Machine-learning estimates for real and hypothetical materials (not simulated directly):

When Be₂Al₃N₃Te₂ (space group Imm2, orthorhombic) is calculated with ML-GGA-PBEsol, the shear modulus is 58 GPa.
When Sc₁₀In₃CuN₃ (space group C2/m, monoclinic) is calculated with ML-r²SCAN, the bulk modulus is 101 GPa.
When cubic ScF₃(110) on a rhombohedral Sb₂Te₂Se(0001) substrate is calculated with ML-r2SCAN+rVV10 (remark: this method failed a lab check), the work of separation W_sep is 0.12 J/m2.
When Ce(111) on CaWO4(001) (scheelite structure) is calculated with ML-r2SCAN+rVV10 with HSE06 band edges, the electron barrier height is 0.86 eV.
We ran ML-HSE on amorphous Si55Ti26Mg19 oxide (remark: a learned potential made the glass) and found that its estimated energy gap including band tails is 4.44 eV.
When amorphous Zr₀.₆Al₀.₄O₁.₂₄N₀.₃₇ is calculated with ML-r2SCAN+rVV10 (remark: a learned potential made the glass), the Young's modulus of elasticity is 151 GPa.
We ran ML-r2SCAN with HSE06's shift on amorphous Al₄₁Te₂₅Si₂₁Se₁₃ (remark: a learned potential made the glass; this method failed a lab check) and found that its estimated Tauc optical gap is 1.53 eV.
When ordered Hf₄.₅Zr₄.₅As₄C₆ (space group Cm, monoclinic) is calculated with ML-r²SCAN, the E_form is -1.02 eV atom⁻¹.
When TmCoBW3C2 (space group R3m) is calculated with ML-r²SCAN (remark: 4f levels left out), the estimated band gap Eg is 0.00 eV.
We ran ML-r2SCAN+rVV10 with HSE06 band edges on a film of bcc Nb(110) on hexagonal MoTe₂(0001) (remark: this method failed a lab check) and found that its electron barrier height is 0.43 eV.
We ran an ML model of the study of a defect (r2SCAN, against HSE06's band edges) on Snᵢ in CaMgTi₂O₆ (space group R3, rhombohedral) (remark: further charges may be stable) and found that its E_f(defect) at EF = (EV + EC)/2 for the most favorable chemical potentials is 1.14 eV.
When the (10-10) surface plane of Sr₄Mg₂Sb₂Se₃ (space group P6₃/mmc, hexagonal) is calculated with ML-r2SCAN+rVV10, the VBM depth below vacuum is 3.65 eV.
We ran ML-r2SCAN+rVV10 with HSE06 band edges on a film of B2 ErMg(110) on tetragonal Ga₂AsP(100) [zincblende (110)] (remark: this method failed a lab check; 4f levels left out) and found that its electron barrier height is 0.83 eV.
When the (0001) surface of Y5U2P6F2 (space group R-3m) is calculated with ML-r2SCAN+rVV10, the vacuum work function is 2.66 eV.
When the (110) surface plane of La₂PdO₄ (space group Cmce, orthorhombic) is calculated with ML-r2SCAN+U+rVV10, the specific surface energy is 1.33 J/m2.
We ran ML-r²SCAN on Ba₂SrZr₃O₉ (space group Cmm2, orthorhombic) and found that its E_form is -3.59 eV atom⁻¹.
We ran an ML model of a dielectric-dependent hybrid+SOC on LaAl0.5Sc0.5O3/CaSnO3 on LaAl0.75Ga0.25O3(001) (remark: this method failed a lab check) and found that its VBM of the first layer relative to the second layer is 0.77 eV.
When PbMn₃(PO₄)₃ (space group Imma, orthorhombic) is calculated with ML-r2SCAN+U and HSE06, the εs is 13.4.
When Rb₂LiPaTe₄ (space group P2/m, monoclinic) is calculated with ML-r2SCAN+rVV10 (remark: without LO-TO splitting), the top zone-centre optical mode is 212 cm^-1.
We ran ML-r2SCAN+rVV10 with HSE06 band edges on a film of tetragonal NbPd₃(112) on hexagonal WSe₂(0001) (remark: this method failed a lab check) and found that its electron barrier height is 0.56 eV.
We ran ML-r2SCAN+rVV10 on amorphous Hf₀.₅₅La₀.₃₉Lu₀.₀₆O₀.₇₁N₀.₇₁ (remark: a learned potential made the glass) and found that its formation energy relative to the pure elements is -2.68 eV atom⁻¹.
We ran ML-r²SCAN on TiAu₃ (space group Pmmn, orthorhombic) and found that its shear modulus is 50 GPa.
We ran ML-r2SCAN+rVV10 on rock salt AmS and found that its bulk modulus is 69 GPa.
When Sc₃RuC₄ on H-terminated diamond(001) is calculated with ML-r2SCAN with HSE06 band edges (remark: this method failed a lab check), the electron barrier height is 4.60 eV.
When Al4Se3 (space group Pnnm) is calculated with ML-r2SCAN+rVV10, the estimated band gap Eg is 0.35 eV.
We ran an ML model of the study of adsorption in HSE06 (starting from r2SCAN's structures) on the (101) surface plane of CrMn₂O₄ (space group I4₁/amd, tetragonal) and found that its energy of hydrogen adsorption with the Heyd–Scuseria–Ernzerhof (HSE06) functional is -0.36 eV.
We ran ML-r2SCAN+rVV10 on AgSi₂Al₃ (space group Cm, monoclinic) and found that its E_form is 0.07 eV atom⁻¹.
We ran ML-PBEsol+U on MnV₂O₆ (space group P-1, triclinic) and found that its εs is 18.8.
We ran ML-r²SCAN on the lanthanum–tin anti-site defect pair in Sr₆La₂Sn (space group Immm, orthorhombic) (charge: 0) and found that its energy cost of swapping two nearby atoms is 0.75 eV.
We ran ML-HSE on RbPr2AgS4 (space group Cmcm) (remark: 4f levels left out) and found that its estimated band gap Eg is 2.13 eV.
When MnTeSe₄ (space group P2/m, monoclinic) is calculated with ML-r2SCAN+rVV10, the plasma frequency ωp is 1.63 eV.
We ran ML-r2SCAN+rVV10 on the (401) surface plane of Cs₄RbAs₄ (space group C2/m, monoclinic) and found that its specific surface energy is 0.26 J/m2.